Predictions of a model fitted to DFT for materials that may not exist (not simulated directly):

monoclinic LaPtGe [Cc] was studied in ML-r2SCAN+rVV10, where its imaginary dielectric function ε2(633 nm) equals 16.

Within ML-r²SCAN, orthorhombic TmMg4Zn4Au5 [Pmc21] is found to have a single-crystal elastic constant C11 of 129 GPa.

orthorhombic Sr3Zn3Pd2 [Cmcm] was studied in ML-r²SCAN, where its reflectivity (550 nm) equals 60 %.

Within ML-HSE06, orthorhombic MgScAlS4 [Imma] is found to have a refr. index of 2.3.

triclinic Ba11Mg5Ir2 [P1] was studied in ML-r²SCAN, where its single-crystal elastic constant C66 equals 7 GPa.

Within ML-r²SCAN, Pt2TlSb3 [Pm] is found to have a single-crystal elastic constant C12 of 77 GPa.

Within ML-r²SCAN, Au3Si5P6 [I-43m] is found to have a n_max − n_min of 0.00.

the AlGaP (Al content 75%)/AlAsSb (Sb content 18.75%) heterojunction, strained to Ge (001) was studied in ML-HSE06 with spin–orbit coupling, where its estimated Eg(AlAs0.8125Sb0.1875) equals 1.6 eV.